Crystal & Space group & Functional & Interband ε2 (5 eV) \\
\hline
Ir3Sn3Ge4 & Im-3m & ML-r²SCAN & 14.9 \\
Au4CuIn & C2/c & ML-r²SCAN & 4.68 \\
Sr2SbAs & P63/mmc & ML-r²SCAN & 7.56 \\
orthorhombic La$_4$MnSnO & Cmcm & ML-r²SCAN & 6.55 \\
orthorhombic Ti$_3$NbY$_4$ & Pmma & ML-r²SCAN & 5.50 \\
rhombohedral SrMg$_2$Ag$_4$Rh & R-3m & ML-r²SCAN & 3.00 \\
orthorhombic Mg$_2$Rh$_5$HgC$_2$ & Pca2$_1$ & ML-r²SCAN & 7.64 \\
tetragonal YRhAl$_5$ & P4/mmm & ML-r²SCAN & 9.3 \\
Ti5Si3C & Fmm2 & ML-r²SCAN & 11.2 \\
InCu4S3 & P4/mmm & ML-r²SCAN & 8.26 \\
hexagonal Sc$_3$Co$_2$In$_3$ & P-62m & ML-r²SCAN & 7.89 \\
tetragonal Ba$_3$Mn$_2$Zn$_7$ & I4/mmm & ML-r²SCAN & 4.60 \\
tetragonal Ba$_{12}$YTe$_2$Pd$_3$Au & P4mm & ML-r2SCAN+rVV10 & 3.59 \\
tetragonal LaTi$_2$NiP$_4$Ru$_6$ & P4/mmm & ML-r²SCAN & 9.6 \\
hexagonal TiP & P6$_3$/mmc & ML-r²SCAN & 9.6 \\
tetragonal La$_2$CoSb$_3$ & P4mm & ML-r2SCAN+rVV10 & 9.1 \\
orthorhombic Mg$_4$In$_2$Co$_3$Cu$_3$Ag$_{12}$ & Cmcm & ML-r²SCAN & 3.96 \\
monoclinic SrLa$_5$Ga$_5$Cu & C2/m & ML-r²SCAN & 6.80 \\
La2Pt4CoSb3 & P-4m2 & ML-r²SCAN & 8.26 \\
tetragonal Ca$_2$FeIrN & P4/mmm & ML-r²SCAN & 4.08 \\
cubic Y$_2$Ni$_6$P & Fm-3m & ML-r²SCAN & 7.71 \\
monoclinic V$_2$Ni$_3$Ir$_4$ & C2/m & ML-r²SCAN & 7.35 \\
tetragonal Ge$_2$AgAs$_4$Al$_3$ & P-4m2 & ML-r²SCAN & 10.9 \\
hexagonal ScZrPS & P6$_3$mc & ML-r²SCAN & 7.74 \\